Approximate values from a learned model.

At the ML-r²SCAN with HSE06 band edges level, HfOs on InP(110) (remark: this method failed a lab check) shows an electron barrier of 0.25 eV.